A machine-learned model estimated all of the following values to approximate the stated functional; they are not calculations or measurements. Some random noise has been added.

If you need the work of separation (relaxed separated slabs minus the joined interface, per unit area, with the impurity on its preferred side) for Ta-terminated tantalum nitride (0001) (ε-TaN structure) covered first with 7.7 atoms/nm² of fluorine and then with silver(001) (remark: this method has passed no lab check, and failed one on pairs that react), ML-predicted r2SCAN+rVV10 gives 0.9 J/m².
For indium(101) in contact with VSi-terminated trivanadium silicide (001) (A15 structure) across an interface containing boron at 0.25 monolayer coverage (remark: not checked against measurements), the interfacial work of separation (both surfaces relaxed, impurity retained by the one that binds it more strongly) at the ML-predicted r2SCAN level of theory is about 1.98 J/m².
Q: What is the ML-predicted r2SCAN+rVV10 work of separation after relaxation for a layer of palladium(111) on a substrate of PdCoO2(01-12) (delafossite structure) with carbon at an areal density of 12.6 nm^-2 sandwiched between them (remark: this method has passed no lab check, and failed one on pairs that react)? A: 2.02 J/m².
Going by ML-predicted r2SCAN+rVV10, the relaxed separation work for zirconia(111) (baddeleyite structure) covered first with 0.57 ML of nitrogen and then with silver(111) (remark: this method failed a lab check: a work of adhesion's change between two substrates) should be 0.5 J/m².
Turning to bismuth(0001) on osmium diboride (110) (ruthenium diboride structure) with sulfur at 12.7 atoms per nm² where the two meet (remark: this method has passed no lab check, and failed one on pairs that react), the ML-predicted r2SCAN+rVV10 relaxed work of adhesion amounts to 0.45 J/m².
The ML-predicted r2SCAN value of the relaxed separation work for CuZn(110) on Zr-terminated zirconium tin carbide (0001) (211 MAX structure) with phosphorus at a coverage of 0.44 ML where the two meet (remark: not checked against measurements) is 1.9 J/m².
Evaluating the relaxed work of separation (cost per unit area of detaching the film, with the impurity on the more favourable face) for a film of copper(111) on nickel germanide (011) (MnP structure) with 1.3e15 fluorine atoms per square centimetre at the interface (remark: this method has passed no lab check, and failed one on pairs that react) with ML-predicted r2SCAN+rVV10 gives 1.4 J/m².
For the copper(001)/tantalum monoboride (111) (CrB structure) interface with sulfur at 11.7 atoms per nm² (remark: this method has passed no lab check, and failed one on pairs that react), the ML-predicted r2SCAN+rVV10 work of separation (relaxed separated slabs minus the joined interface, per unit area, with the impurity on its preferred side) is about 1.5 J/m².
Here the work of separation (relaxed, with the impurity staying on whichever surface gives the lower energy) for the gallium(010)/Ta-terminated tantalum nitride (10-11) (tungsten carbide structure) interface with 6.7 atoms/nm² of oxygen (remark: not checked against measurements) is given by ML-predicted r2SCAN as 0.8 J/m².
With ML-predicted r2SCAN, the separation energy per unit area (after relaxation, impurity kept on the side that minimizes the energy) for ruthenium(0001) bonded to tantalum pentoxide (100) (B-type pentoxide structure) with chlorine at a dose of 1.2e15 cm^-2 in between (remark: not checked against measurements) is about 0.15 J/m².
ML-predicted r2SCAN+rVV10 predicts the work of adhesion (energy per area to part the interface into relaxed surfaces, leaving the impurity where the energy is lower) for the titanium nitride (001)/disilicon dinitride oxide (110) (sinoite structure) stack with aluminum at a dose of 1.1e15 cm^-2 between the layers (remark: this method failed its lab check) to be 1.82 J/m².
For the interfacial work of separation of sodium(110) on N-terminated tantalum nitride (0001) (tungsten carbide structure) with 1.2e15 boron atoms per square centimetre trapped beneath the film (remark: this method has passed no lab check, and failed one on pairs that react), ML-predicted r2SCAN+rVV10 yields about 1.6 J/m².
Estimated relaxed film-substrate work of separation for tantalum(110)/titanium monoboride (101) (FeB structure) with chlorine impurities at 1.2e15 cm⁻² between film and substrate (remark: not checked against measurements) (ML-predicted r2SCAN): 0.9 J/m².
The relaxed work of adhesion that ML-predicted r2SCAN assigns to the thallium(0001)-on-palladium silicide (0001) (Fe2P structure) interface carrying 1.15 ML of fluorine (remark: not checked against measurements) is 0.7 J/m².
Result for copper(111) on titanium dioxide (110) (rutile structure) with 1/4 ML of sulfur between them (remark: this method failed a lab check: a work of adhesion's change between two substrates), ML-predicted r2SCAN+rVV10 level, work of separation (relaxed, with the impurity staying on whichever surface gives the lower energy): 0.4 J/m².
Property: interfacial work of separation; system: an overlayer of rhenium(0001) on zirconia(-111) (baddeleyite structure) with fluorine at 6.8 atoms per nm² at the buried interface (remark: this method failed a lab check: a work of adhesion's change between two substrates); ML-predicted r2SCAN+rVV10 value: 1.6 J/m².
